Surrogate-model predictions

compound & theory & remark & work of separation [J/m²] \\
\hline
P63/mmc V2GaC(0001) on P-421c Pd4S(001) & ML-estimated r2SCAN+rVV10 & - & 4.95 \\
film of TaN(11$\bar{2}$0) [P$\bar{6}$m2] on orthorhombic HfSi$_{2}$(010) & ML-estimated r2SCAN+rVV10 & - & 3.62 \\
film of cubic LaCd(110) on tetragonal BaTiO$_{3}$(100) & ML-estimated r2SCAN+rVV10 & this method failed a lab check: work of separation & 2.5 \\
film of L21 Co$_{2}$MnSn(111) on tetragonal Ni$_{3}$P(110) & ML-estimated r2SCAN+rVV10 & - & 3.8 \\
film of tetragonal NbAs(103) on tetragonal K2PtCl4(100) & ML-estimated r2SCAN+rVV10 & this method failed a lab check: work of separation & 0.25 \\
film of tetragonal Ta$_{5}$Ge$_{3}$(110) on cubic Ni$_{3}$Ge(110) & ML-estimated r2SCAN+rVV10 & - & 5.4 \\
R-3c GaF3(01-12) on R-3 CaMgC2O6(10-14) & ML-estimated r2SCAN+rVV10 & - & 0.69 \\
film of tetragonal Ti$_{2}$N(110) on TiO$_{2}$(100) [P4$_{2}$/mnm] & ML-estimated r2SCAN+rVV10 & this method failed a lab check: work of separation & 2.91 \\
film of orthorhombic Cr$_{3}$C$_{2}$(001) on antiperovskite Na$_{3}$OCl(100) & ML-estimated r2SCAN+rVV10 & this method failed a lab check: work of separation & 1.66 \\
Pm-3m CsBr(100) on Pnma AlO2H(100) & ML-estimated r2SCAN+rVV10 & - & 0.39 \\
film of cubic NiMnSb(100) on monoclinic Hf$_{2}$Te(001) & ML-estimated r2SCAN+rVV10 & - & 1.9 \\
P4/mmm TiAlN2(001) [rock salt (100)] on I4/mmm NbGa3(001) & ML-estimated r2SCAN+rVV10 & - & 2.11 \\
film of tetragonal Sn(101) on MAX-phase Ti$_{2}$AlN(10$\bar{1}$0) & ML-estimated r2SCAN+rVV10 & - & 1.83 \\
TiAl(101) bonded to LiTaO$_{3}$(11$\bar{2}$0) & ML-estimated r2SCAN+rVV10 & this method failed a lab check: a work of adhesion's change between two substrates & 2.08 \\
I-4 ZnGa2Te4(100) on I-42d MgGeP2(001) & ML-estimated r2SCAN+rVV10 & - & 1.08 \\
film of cubic FeSi(100) on cubic CsF(110) & ML-estimated r2SCAN+rVV10 & - & 0.67 \\
film of MoSi2-type TaNi$_{2}$(001) on tetragonal AlGaAs$_{2}$(112) [zincblende (110)] & ML-estimated r2SCAN+rVV10 & this method failed a lab check: work of separation & 2.89 \\
Cmcm TaB(111) on Fm-3m TiN(100) & ML-estimated r2SCAN+rVV10 & - & 2.25 \\
film of rutile RuO$_{2}$(101) on orthorhombic AlInN$_{2}$(110) [wurtzite (10-10)] & ML-estimated r2SCAN+rVV10 & this method failed a lab check: work of separation & 1.47 \\
film of WC-type MoP(0001) on trigonal Li$_{2}$CeP$_{2}$(0001) & ML-estimated r2SCAN+rVV10 & this method failed a lab check: work of separation & 2.5 \\
film of brownmillerite Ba$_{2}$In$_{2}$O$_{5}$(100) on tetragonal LaOBr(001) & ML-estimated r2SCAN+rVV10 & - & 0.91 \\
P6/mmm YCu5(0001) on Pm-3m YbPd(111) & ML-estimated r2SCAN+rVV10 & - & 3.27 \\
Ce(001) bonded to Ni$_{2}$B(112) & ML-estimated r2SCAN+rVV10 & this method has passed no lab check, and failed one on pairs that react & 3.91 \\
P43212 Cu2S(100) on Pm-3m RbAu(110) & ML-estimated r2SCAN+rVV10 & - & 0.76 \\
film of C40 TaGe$_{2}$(10$\bar{1}$0) on orthorhombic NiSi(011) & ML-estimated r2SCAN+rVV10 & - & 3.31 \\
I4/mmm TiGa3(101) on Fm-3m La(111) & ML-estimated r2SCAN+rVV10 & - & 2.78 \\
Sn(100) bonded to LiGaO$_{2}$(100) & ML-estimated r2SCAN+rVV10 & this method failed a lab check: a work of adhesion's change between two substrates & 1.19 \\
P63/mmc ZrNi3(10-11) on C2/m MnPS3(001) & ML-estimated r2SCAN+rVV10 & this method failed a lab check: work of separation & 2.14 \\
film of AlB2-type YSi$_{2}$(10$\bar{1}$1) on orthorhombic CaZrO$_{3}$(100) & ML-estimated r2SCAN+rVV10 & this method failed a lab check: work of separation & 1.5 \\
film of orthorhombic Ag$_{2}$GeS$_{3}$(100) on monoclinic V$_{2}$O$_{5}$(001) & ML-estimated r2SCAN+rVV10 & - & 0.22 \\
Pm-3m SrHg(100) on I-4 Zr3Te(110) & ML-estimated r2SCAN+rVV10 & - & 2.5 \\
Pt(001) on MoSi-ended Mo3Si(001) (A15 structure) & ML-estimated r2SCAN+rVV10 & this method has passed no lab check, and failed one on pairs that react & 4.91 \\